These calculated values have been blurred a little, so none is exact

Hf0.5Zr0.5O2 in hafnia's polar orthorhombic form, with Hf and Zr in alternate (001) planes, V_O defect with the Mg-on-Hf substitution as its nearest neighbour | approximate HSE06 | -1/-2 charge-state transition energy above the VBM: 4.67 eV
zinc-blende AlAs (space group F-43m), Be on Al's site next to Be on Al's site | approximate HSE06 | -1/-2 thermodynamic level (from VBM): 0.46 eV